crystal & theory & remark & formation energy per atom [eV/atom] \\
\hline
Si18Se46S36 glass & ML-r2SCAN+rVV10 & a learned potential made the glass & -0.2 \\
Sn7Ge25Se68 glass & ML-r2SCAN+rVV10 & a learned potential made the glass & -0.2 \\